Machine-learning estimates, not calculations

Task: estimate the ML-predicted HSE06 result for the B_Hf-N_O pair in monoclinic HfO2 in P21/c.
Answer: binding energy (positive if they attract) (B_Hf(-2) + N_O(-1) → B_Hf–N_O(-3)) -0.26 eV

Q: What does surrogate HSE06 give for a nearest-neighbor pair of interstitial lithium and interstitial fluorine in quartz (SiO2) in P3221 (remark: shallow levels aren't counted)?
A: The ε(0/-2) − E_V is 7.61 eV.

Q: What does ML-estimated HSE06 give for a nearest-neighbor pair of interstitial hydrogen and substitutional iron on the aluminum sublattice in wurtzite AlN?
A: The Fermi-level-dependent binding energy at the conduction band's bottom is -0.21 eV.

Q: What does ML-HSE06 give for the Ba_Mo substitutional defect in the first coordination shell of Re occupying one Mo site in bulk 2H-MoS2?
A: The defect-pair binding energy for Ba_Mo(-1) + Re_Mo(+1) → Ba_Mo–Re_Mo(0) is 0.73 eV.

Q: What does ML-estimated HSE06 give for the S_C-Sn_Si complex in 4H-SiC (remark: shallow levels aren't counted)?
A: The E_C − ε(+1/0) is 0.55 eV.

Q: What does surrogate HSE06 give for C occupying one Al site next to an interstitial Cr atom in α-Al2O3 (remark: shallow levels aren't counted)?
A: The position of the -1/-2 level above the VBM is 5.81 eV.

Q: What does ML-HSE06 give for the Be_Zn-Ga_O complex in wurtzite ZnO?
A: The pair binding energy at total charge +3 is 1.26 eV.

Task: estimate the estimated HSE06 result for W on the Ga sublattice adjacent to the Cl interstitial in wurtzite GaN in P63mc (remark: shallow levels aren't counted).
Answer: transition level for 0/-1 relative to the VBM 3.19 eV